Learned estimates of DFT results.

ML-HSE06 + SOC gives the In₀.₈₇₅Ga₀.₁₂₅As₀.₄₃₇₅P₀.₅₆₂₅/GaAsSb (Sb content 50%) heterojunction, coherently strained to (110)-oriented InAs (remark: this method failed a lab check) a valence band offset ΔEv (positive if lower in GaAs₀.₅Sb₀.₅) of -0.5 eV.